Estimated by a model fitted to DFT

- Tl(0001)–rock salt-type KBr(110) interface: ML-predicted r2SCAN+rVV10 (remark: this method failed a lab check: a work of adhesion's change between two substrates) interface separation energy 0.3 J/m²